Estimates, from a fitted model

For each compound: ML-estimated elastic constant C12 [GPa]; ML-estimated Debye temperature θ_D [K]
Ba₄H₂MgO₁₀Si₂: 59, 360
Cs₃N: 7.1, 86
C₁₂La₂₁Ni₈Sn₇: 51, 250
Ca₂.₉₈Mg₀.₀₂Fe₁.₉₆Al₀.₀₄Si₃O₁₂: 90, 730
As₀.₈₁Pt₀.₁₉: 64, 330
CSiZn: 90, 640
CuF₃Rb: 32, 300
Zr₀.₃Zn₀.₇N: 120, 480
Al₀.₁₆Si₀.₆₄Co₆.₃₂W₀.₈₈: 170, 430
Ni₀.₉Mg₀.₁O: 130, 620
Hf₂O₇Yb₂: 100, 450
CaPd: 47, 230
Fe₃Te₇ [Im-3m]: 28, 290
CuFeO₅SrY [P4mm]: 140, 430
CTe: 18, 210
BiBr₆Sc: 7.5, 130
Ag₂F₈Zn₃: 67, 300
Fe1.02Ni2.98 [Fm-3m]: 150, 470